Task: estimate the ML-r²SCAN+rVV10 result for I-42d CdSnAs2 (110) on I4/mmm ZrH2 (101) (remark: this method failed a lab check).
Answer: work of separation (WoS) 1.34 J m-2

Q: What does ML-r²SCAN+rVV10 give for Pm-3m RuAl(110) on Fm-3m LiF(100) (remark: this method failed a lab check)?
A: The work of separation (WoS) is 0.40 J m-2.

Q: What does ML-r²SCAN+rVV10 give for P6/mmm ThIr5 (10-10) on F-43m BeS (110), lattice match 2 (remark: this method failed a lab check)?
A: The work of separation (WoS) is 1.56 J m-2.

Q: What does ML-r²SCAN+rVV10 give for P4/nmm ZrSiSe (001) on P213 CoSi (100) (remark: this method failed a lab check)?
A: The work of separation (WoS) is 0.97 J m-2.

Task: estimate the ML-r²SCAN+rVV10 result for C2/c SrAl4O7 (100) on Pm-3n W (111) (remark: this method failed a lab check).
Answer: work of separation (WoS) 2.21 J m-2

Q: What does ML-r²SCAN+rVV10 give for I4/mmm In(110) on I41/amd MoB(001), fit 2 (remark: this method failed a lab check)?
A: The work of separation (WoS) is 2.02 J m-2.

Task: estimate the ML-r²SCAN+rVV10 result for P-62m Pd2Ge (10-10) on I4/mmm PbF4 (001) (remark: this method failed a lab check).
Answer: work of separation (WoS) 1.80 J m-2

Task: estimate the ML-r²SCAN+rVV10 result for Pca21 CoAsS (120) on I-42d ZnCN2 (110) (remark: this method failed a lab check).
Answer: work of separation (WoS) 0.58 J m-2

Task: estimate the ML-r²SCAN+rVV10 result for Pa-3 CoS2 (100) on Pm-3m BaSnO3 (100) (remark: this method failed a lab check).
Answer: work of separation (WoS) 0.92 J m-2

Q: What does ML-r²SCAN+rVV10 give for Fm-3m Ag(111) on Pm-3m ThRh3(110) (remark: this method failed a lab check)?
A: The work of separation (WoS) is 2.89 J m-2.

Task: estimate the ML-r²SCAN+rVV10 result for P21/c TaON(100) on Fm-3m RbI(100) (remark: this method failed a lab check).
Answer: work of separation (WoS) 0.40 J m-2

Task: estimate the ML-r²SCAN+rVV10 result for P6/mmm NbAu2 (10-10) on Pm-3m ZrCr (111) (remark: this method failed a lab check).
Answer: work of separation (WoS) 4.30 J m-2